Surrogate-model predictions

| Formula | Method | Remark | Result |
|---|---|---|---|
| tetragonal Ta₂Si (101) on a cubic Si (100) substrate | ML-estimated r2SCAN+rVV10 | this method failed a lab check: work of separation | work of interfacial separation 3.44 J/m² |
| P-3m1 SrMg2As2(10-11) on Fm-3m PbTe(111) | ML-estimated r2SCAN+rVV10 | - | work of interfacial separation 0.62 J/m² |
| hexagonal Ba₄Ta₂O₉ (0001) on a hexagonal K₃Bi (101̄0) substrate | ML-estimated r2SCAN+rVV10 | - | work of interfacial separation 0.79 J/m² |
| Cd (0001) on VSi-terminated A15-type V₃Si (001) | ML-estimated r2SCAN+rVV10 | this method has passed no lab check, and failed one on pairs that react | work of separation (WoS) 2.07 J/m² |
| hexagonal Cr₂AlC (0001) on a hexagonal ZnS (101̄0) substrate | ML-estimated r2SCAN+rVV10 | this method failed a lab check: work of separation | work of interfacial separation 2.02 J/m² |
| B2 NdCd (110) on a cubic CaF₂ (110) substrate | ML-estimated r2SCAN+rVV10 | this method failed a lab check: work of separation | work of interfacial separation 1.18 J/m² |
| tetragonal Zr₂Ni (110) on a tetragonal Hf₂Ge (112) substrate | ML-estimated r2SCAN+rVV10 | - | work of interfacial separation 4.22 J/m² |
| Cmce LaOS(110) on Pnnm CaBr2(100) | ML-estimated r2SCAN+rVV10 | - | work of interfacial separation 0.56 J/m² |
| tetragonal Ti₄O₅ (101) on an orthorhombic NiGe (101) substrate | ML-estimated r2SCAN+rVV10 | - | work of interfacial separation 3.43 J/m² |
| P-62m Pt2Ge(10-11) on Fddd RuAl2(111) | ML-estimated r2SCAN+rVV10 | this method failed a lab check: work of separation | work of interfacial separation 3.56 J/m² |
| rhombohedral Bi (011̄5) on a hexagonal YSi₂ (112̄0) substrate | ML-estimated r2SCAN+rVV10 | - | work of interfacial separation 0.68 J/m² |
| Fm-3m Pd(100) on Fm-3m PtIn2(111) | ML-estimated r2SCAN+rVV10 | - | work of interfacial separation 2.69 J/m² |
| fcc Cu (100) on a hexagonal BaAgSb (0001) substrate | ML-estimated r2SCAN+rVV10 | this method failed a lab check: work of separation | work of interfacial separation 0.8 J/m² |
| FeB-type TiB (001) on a body-centered cubic V (100) substrate | ML-estimated r2SCAN+rVV10 | - | work of interfacial separation 7.09 J/m² |
| hexagonal CrSb (101̄0) on an orthorhombic Cu₃Sn (021) substrate | ML-estimated r2SCAN+rVV10 | - | work of interfacial separation 1.78 J/m² |
| orthorhombic V₆Si₅ (011) on a tetragonal PdHg (110) substrate | ML-estimated r2SCAN+rVV10 | - | work of interfacial separation 2.49 J/m² |
| tetragonal SrNb₄O₆ (001) on a hexagonal Si₃N₄ (101̄0) substrate | ML-estimated r2SCAN+rVV10 | this method failed a lab check: work of separation | work of interfacial separation 2.23 J/m² |
| tetragonal Hf₃Ge₂ (110) on a B2 HoHg (110) substrate | ML-estimated r2SCAN+rVV10 | - | work of interfacial separation 2.91 J/m² |
| orthorhombic RuB₂ (110) on a cubic Mo₃Ge (110) substrate | ML-estimated r2SCAN+rVV10 | - | work of interfacial separation 4.83 J/m² |
| Al (001) on MnP-type NiSi (111) | ML-estimated r2SCAN+rVV10 | this method has passed no lab check, and failed one on pairs that react | work of separation (WoS) 2.73 J/m² |
| Fm-3m BaF2(110) on P212121 KAs(001) | ML-estimated r2SCAN+rVV10 | - | work of interfacial separation 0.58 J/m² |
| cubic LaMg₂ (111) on a t-HfO₂ (101) substrate | ML-estimated r2SCAN+rVV10 | this method failed a lab check: work of separation | work of interfacial separation 1.47 J/m² |
| rhombohedral Ti₈C₅ (011̄5) on a hexagonal NiAs (101̄1) substrate | ML-estimated r2SCAN+rVV10 | - | work of interfacial separation 3.65 J/m² |
| cubic SrPd₂ (100) on a hexagonal Hf₃Al₃C₅ (0001) substrate | ML-estimated r2SCAN+rVV10 | - | work of interfacial separation 3.09 J/m² |